Estimates from a network trained on simulations (not simulated directly):

Calculations on Sm6TeO12 (Pmn21, No. 31) with ML-DFT-r2SCAN (remark: without LO-TO splitting) yield a highest optical phonon frequency at Γ of 707 cm-1.
With ML-DFT-r2SCAN, we obtain for Cu2HfO3 (P21/c, No. 14) (remark: without LO-TO splitting) a highest optical phonon frequency at Γ of 754 cm-1.
With ML-r²SCAN+U, we obtain for CTaSO6 (Cm, No. 8) (remark: without LO-TO splitting) a highest optical phonon frequency at Γ of 1500 cm-1.
With ML-DFT-r2SCAN, we obtain for Ba3Ga10GeO20 (C2/m, No. 12) (remark: without LO-TO splitting) a highest optical phonon frequency at Γ of 834 cm-1.
With ML-r²SCAN+rVV10, we obtain for Cs13Tl6AgIrCl35 (P21/c, No. 14) (remark: without LO-TO splitting) a highest optical phonon frequency at Γ of 304 cm-1.
Calculations on Na3Ca4H10I4N5 (P-1, No. 2) with ML-r²SCAN+rVV10 (remark: without LO-TO splitting) yield a highest optical phonon frequency at Γ of 3631 cm-1.
Calculations on Zn(NO3)2 (R-3, No. 148) with ML-DFT-r2SCAN (remark: without LO-TO splitting) yield a highest optical phonon frequency at Γ of 1460 cm-1.
With ML-r²SCAN+U, we obtain for SnV2(P2O7)2 (P1, No. 1) (remark: without LO-TO splitting) a highest optical phonon frequency at Γ of 1231 cm-1.
With ML-DFT-r2SCAN, we obtain for Sr6CdSn(CoO3)6 (R-3, No. 148) (remark: without LO-TO splitting) a highest optical phonon frequency at Γ of 725 cm-1.
Calculations on K8O3Br2 (C2/m, No. 12) with ML-DFT-r2SCAN (remark: without LO-TO splitting) yield a highest optical phonon frequency at Γ of 342 cm-1.
Calculations on K2ZnSiS4 (Fddd, No. 70) with ML-r²SCAN+rVV10 (remark: without LO-TO splitting) yield a highest optical phonon frequency at Γ of 545 cm-1.
With ML-r²SCAN+rVV10, we obtain for Cd4Hg2Te3SeS2 (P21/m, No. 11) (remark: without LO-TO splitting) a highest optical phonon frequency at Γ of 283 cm-1.